Estimates, from a fitted model

Each compound, then its ML-estimated compression modulus [GPa]
ZrS4 = 30.1
Sn0.99Ce0.01Te = 38.2
Al7V9O24 = 205
RbAsS2 = 14.4
RbSrF3 = 42.7
BaSr(HfSe3)2 = 57
DySb2 = 62
In0.38Fe0.57Mn0.045Mg0.005CO3 = 115
Cr(SeH)2 = 24.3
Ti0.04V2.96O4 = 183
CIr2 = 325
Li2Cr3IrP3S15 = 37.3
Sr12Zn17O29 = 110
InNiPr = 76
Ti0.37V0.63 = 134
P0.01As0.99 = 38.0
cubic Mo2C3 (#220) = 348
Re3As = 288
Sn7Sb8Ir9 = 140
Co0.75V0.25Te1.77 = 72
AlSiO4 = 84
Ce2Cu4.9Ir2.1 = 119
V2GeC0.3N0.7 = 199
Sr2.92Ba0.08MoNbS8.5 = 37.1
B6Sc5 = 144
CeSbO4 (I41/amd) = 128
TiAs2S7 = 17.6
RbSmEuH2O2 = 47.0
YGdO3 = 144
KN6 = 18.9
Na2RuS8 = 24.7
GdCu7.01Ga4.99 = 110